Approximate values from a learned model for possibly hypothetical materials (not first-principles results)

CdSnAsP in No. 24; ML-r2SCAN; κ_L (avg., isotopically pure, 300 K, r2SCAN-BTE): 11.2 W/mK
Cs3As5O14 in No. 2, temperature: 300; ML-r²SCAN+rVV10; κ_L (avg., isotopically pure, 300 K, r2SCAN-BTE): 0.63 W/mK